# ML estimates (not first-principles results)

Calculations on Fm-3m Pt(111) on Fm-3m PbSe(111) with ML-r2SCAN+rVV10 with HSE06 band edges (remark: this method failed a lab check) yield an electron barrier of 0.2 eV.